A fitted model's guesses.

| Compound | Symmetry | System | Method | Remark | Result |
|---|---|---|---|---|---|
| MoAsBr | No. 160 | neutral arsenic vacancy defect, arsenic-rich environment | ML-r2SCAN+rVV10 | - | formation energy E_f 2.84 eV |
| Cu2CdGeSSe3 | Cm | Cd vacancy | ML-r2SCAN+rVV10 with HSE06 band edges | further charges may be stable | E(0/-1) - E_VBM 0.01 eV |